# Output of a DFT surrogate for real and hypothetical materials (not first-principles results)

ML-r²SCAN predicts that Sr2C [No. 12] has an enthalpy of formation of -0.06 eV atom⁻¹.

ML-r²SCAN predicts that CrMn5 [No. 65] has an enthalpy of formation of 0.00 eV atom⁻¹.